Estimated by a model fitted to DFT

Within ML-estimated HSE06, Sn replacing a C atom next to Zn on the C site in diamond (remark: shallow levels aren't counted) is found to have a ε(0/-1) above the valence band maximum of 4.51 eV. Within surrogate HSE06, a complex of Hf on the Si site and a N vacancy in β-Si3N4 (remark: shallow levels aren't counted) is found to have a thermodynamic charge transition level (-2/-3) from the valence band of 5.2 eV. Within ML-HSE06, the Li_Si substitutional defect next to Ge on the Si sublattice in α-quartz SiO2 (remark: shallow levels aren't counted) is found to have a transition level for +1/0 relative to the VBM of 1.51 eV. Within ML-HSE06, a single Sn atom replacing Al as a nearest neighbour of As occupying one N site in wurtzite AlN (remark: shallow levels aren't counted) is found to have a ε(+4/+3) referenced to the valence band edge of 0.04 eV. An interstitial Cl atom next to Na occupying one In site in CuAu-type InGaAs2 (an ordered alloy) was studied in ML-HSE06 (remark: shallow levels aren't counted), where its (0/-1) level measured from the valence band maximum equals 0.08 eV. A single F interstitial paired with Be at a site normally held by Hf at nearest-neighbour distance in monoclinic HfO2 was studied in ML-HSE06 (remark: shallow levels aren't counted), where its transition level above valence band (-1/-3) equals 2.35 eV. Substitutional Y on the Al sublattice next to Zr replacing an Al atom in theta-Al2O3 (space group C2/m) was studied in ML-HSE06 (remark: shallow levels aren't counted), where its transition level above valence band (+1/0) equals 5.22 eV. Within estimated HSE06, a complex of one Al atom in place of a host Ga atom and Na on the Ga sublattice at nearest-neighbour separation in β-Ga2O3 (space group C2/m) (remark: shallow levels aren't counted) is found to have a thermodynamic -1/-2 level above the valence band of 1.42 eV.